Output of a DFT surrogate for known or invented materials:

CdTe/CdMgTe (Cd content 68.75%), pseudomorphic on ZnS(110) was studied in ML-HSE06 + SOC (remark: this method failed a lab check), where its valence band lineup (CdTe measured from Cd₀.₆₈₇₅Mg₀.₃₁₂₅Te) equals 0.23 eV.
Within ML-HSE06 + SOC, InAsSb (Sb content 12.5%)/InGaP (In content 68.75%), pseudomorphic on InP(001) (remark: this method failed a lab check) is found to have a valence band lineup (InAs₀.₈₇₅Sb₀.₁₂₅ measured from In₀.₆₈₇₅Ga₀.₃₁₂₅P) of 0.65 eV.
AlGaSb (Al content 75%)/InAlAs (In content 31.25%), pseudomorphic on GaSb(001) was studied in ML-HSE06 + SOC (remark: this method failed a lab check), where its valence band lineup (Al₀.₇₅Ga₀.₂₅Sb measured from In₀.₃₁₂₅Al₀.₆₈₇₅As) equals 0.42 eV.
AlAs/In₀.₁₈₇₅Al₀.₀₆₂₅Ga₀.₇₅As, pseudomorphic on GaAs(001) was studied in ML-HSE06 + SOC (remark: this method failed a lab check), where its valence band lineup (AlAs measured from In₀.₁₈₇₅Al₀.₀₆₂₅Ga₀.₇₅As) equals -0.62 eV.
Within ML-HSE06 + SOC, InAs/In0.1875Al0.8125Sb on In0.875Al0.125As(001) (remark: this method failed a lab check) is found to have a valence band lineup (InAs measured from In₀.₁₈₇₅Al₀.₈₁₂₅Sb) of -0.41 eV.
InGaAs (In content 25%)/InAlAs (In content 75%), pseudomorphic on InP(001) was studied in ML-HSE06 + SOC (remark: this method failed a lab check), where its valence band lineup (In₀.₂₅Ga₀.₇₅As measured from In₀.₇₅Al₀.₂₅As) equals 0.15 eV.
Sn/InAs, pseudomorphic on GaAs(001) was studied in ML-HSE06 + SOC (remark: this method failed a lab check), where its valence band lineup (Sn measured from InAs) equals 0.37 eV.
InGaP (In content 43.75%)/In₀.₆₂₅Al₀.₃₇₅As₀.₁₈₇₅P₀.₈₁₂₅, pseudomorphic on Ge(110) was studied in ML-HSE06 + SOC (remark: this method failed a lab check), where its valence band lineup (In₀.₄₃₇₅Ga₀.₅₆₂₅P measured from In₀.₆₂₅Al₀.₃₇₅As₀.₁₈₇₅P₀.₈₁₂₅) equals -0.05 eV.
Within ML-HSE06 + SOC, AlGaSb (Al content 93.75%)/GaSb, pseudomorphic on GaAs(001) (remark: this method failed a lab check) is found to have a valence band lineup (Al₀.₉₃₇₅Ga₀.₀₆₂₅Sb measured from GaSb) of -0.43 eV.
GaAs/AlSb on GaSb(001) was studied in ML-HSE06 + SOC (remark: this method failed a lab check), where its valence band lineup (GaAs measured from AlSb) equals 0.16 eV.
CdSe/CdMgSe (Cd content 56.25%), pseudomorphic on InAs(001) was studied in ML-HSE06 + SOC (remark: this method failed a lab check), where its valence band lineup (CdSe measured from Cd₀.₅₆₂₅Mg₀.₄₃₇₅Se) equals 0.28 eV.
Within ML-HSE06 + SOC, In₀.₆₂₅Al₀.₁₈₇₅Ga₀.₁₈₇₅As/ZnSe, pseudomorphic on InP(110) (remark: this method failed a lab check) is found to have a valence band lineup (In₀.₆₂₅Al₀.₁₈₇₅Ga₀.₁₈₇₅As measured from ZnSe) of 0.76 eV.
Within ML-HSE06 + SOC, GaAs/GaAs0.1875P0.8125 on In0.1875Al0.8125P(001) (remark: this method failed a lab check) is found to have a valence band lineup (GaAs measured from GaAs₀.₁₈₇₅P₀.₈₁₂₅) of 0.44 eV.
Within ML-HSE06 + SOC, InGaAs (In content 31.25%)/Al₀.₂₅Ga₀.₇₅As₀.₈₁₂₅P₀.₁₈₇₅, pseudomorphic on GaAs(001) (remark: this method failed a lab check) is found to have a valence band lineup (In₀.₃₁₂₅Ga₀.₆₈₇₅As measured from Al₀.₂₅Ga₀.₇₅As₀.₈₁₂₅P₀.₁₈₇₅) of 0.33 eV.
ZnSe/AlAs, pseudomorphic on ZnSe(001) was studied in ML-HSE06 + SOC (remark: this method failed a lab check), where its valence band lineup (ZnSe measured from AlAs) equals -0.46 eV.
Within ML-HSE06 + SOC, In0.3125Ga0.6875As/GaAs0.875P0.125 on In0.125Ga0.875As(001) (remark: this method failed a lab check) is found to have a valence band lineup (In₀.₃₁₂₅Ga₀.₆₈₇₅As measured from GaAs₀.₈₇₅P₀.₁₂₅) of 0.08 eV.
InGaAs (In content 56.25%)/ZnSSe (Se content 62.5%), pseudomorphic on ZnSe(001) was studied in ML-HSE06 + SOC (remark: this method failed a lab check), where its valence band lineup (In₀.₅₆₂₅Ga₀.₄₃₇₅As measured from ZnS₀.₃₇₅Se₀.₆₂₅) equals 1.24 eV.
Within ML-HSE06 + SOC, Si₀.₂₈₁₂₅Ge₀.₆₈₇₅Sn₀.₀₃₁₂₅/SiGe (Ge content 37.5%), pseudomorphic on Si₀.₉₆₈₇₅Sn₀.₀₃₁₂₅(001) (remark: this method failed a lab check) is found to have a valence band lineup (Si₀.₂₈₁₂₅Ge₀.₆₈₇₅Sn₀.₀₃₁₂₅ measured from Si₀.₆₂₅Ge₀.₃₇₅) of 0.45 eV.
Within ML-HSE06 + SOC, InAlP (In content 87.5%)/In₀.₄₃₇₅Ga₀.₅₆₂₅As₀.₈₇₅P₀.₁₂₅, pseudomorphic on InP(001) (remark: this method failed a lab check) is found to have a valence band lineup (In₀.₈₇₅Al₀.₁₂₅P measured from In₀.₄₃₇₅Ga₀.₅₆₂₅As₀.₈₇₅P₀.₁₂₅) of -0.47 eV.
Ge/ZnCdSe (Zn content 87.5%), pseudomorphic on InP(001) was studied in ML-HSE06 + SOC (remark: this method failed a lab check), where its valence band lineup (Ge measured from Zn₀.₈₇₅Cd₀.₁₂₅Se) equals 1.41 eV.
GaAsP (P content 68.75%)/GaAsP (P content 43.75%), pseudomorphic on In₀.₃₁₂₅Al₀.₆₈₇₅As(001) was studied in ML-HSE06 + SOC (remark: this method failed a lab check), where its valence band lineup (GaAs₀.₃₁₂₅P₀.₆₈₇₅ measured from GaAs₀.₅₆₂₅P₀.₄₃₇₅) equals -0.05 eV.
GaAs0.4375Sb0.5625/CdSe on AlAs(001) was studied in ML-HSE06 + SOC (remark: this method failed a lab check), where its valence band lineup (GaAs₀.₄₃₇₅Sb₀.₅₆₂₅ measured from CdSe) equals 1.26 eV.
AlAsP (P content 12.5%)/InGaP (In content 31.25%), pseudomorphic on Zn₀.₇₅Cd₀.₂₅Se(001) was studied in ML-HSE06 + SOC (remark: this method failed a lab check), where its valence band lineup (AlAs₀.₈₇₅P₀.₁₂₅ measured from In₀.₃₁₂₅Ga₀.₆₈₇₅P) equals -0.22 eV.
Within ML-HSE06 + SOC, Al₀.₆₂₅Ga₀.₃₇₅As₀.₆₈₇₅P₀.₃₁₂₅/GaAsP (P content 56.25%), pseudomorphic on GaP(001) (remark: this method failed a lab check) is found to have a valence band lineup (Al₀.₆₂₅Ga₀.₃₇₅As₀.₆₈₇₅P₀.₃₁₂₅ measured from GaAs₀.₄₃₇₅P₀.₅₆₂₅) of -0.19 eV.